| crystal | space group | theory | remark | result |
|---|---|---|---|---|
| trigonal Sr2Ni2Cu | P-3m1 | ML-r2SCAN | - | ΔEf -0.02 eV atom⁻¹ |
| orthorhombic SiIrGe2 | Cmcm | ML-r2SCAN | - | ħω_p 4.00 eV |
| trigonal SrZr2BiSb2 | P-3m1 | ML-r2SCAN+rVV10 | - | estimated energy band gap 0.00 eV |
| zinc-blende yttrium nitride | - | ML-HSE06 | - | estimated energy band gap 2.97 eV |
| Sr8Zr7Sn8Rh | P4122 | ML-r2SCAN | without LO-TO splitting | highest-frequency Γ mode without LO–TO splitting 220 cm⁻¹ |
| amorphous Co88Ca9B3 oxide | - | ML-r2SCAN with HSE06's shift | a learned potential made the glass; this method failed a lab check | estimated Tauc optical gap 3.64 eV |
| monoclinic Y6Mn3Cu2GeC | P21/c | ML-r2SCAN | - | ħω_p 1.37 eV |
| tetragonal V4TeIr5 | P4/mmm | ML-r2SCAN | - | estimated energy band gap 0.00 eV |
| monoclinic Ni2Sc | C2/c | ML-r2SCAN | without LO-TO splitting | highest-frequency Γ mode without LO–TO splitting 306 cm⁻¹ |
| monoclinic MnCrZrO7 | P21 | ML-r2SCAN+U | - | rigidity modulus 45.9 GPa |
| P4/mmm MnPt(101) on Pbca ZnAs(001), fit 2 | - | ML-r2SCAN+rVV10 | this method failed a lab check | W_sep 1.83 J m-2 |
| Sr2Ag4SnGe3 | P-4m2 | ML-r2SCAN | - | bulk modulus B 65 GPa |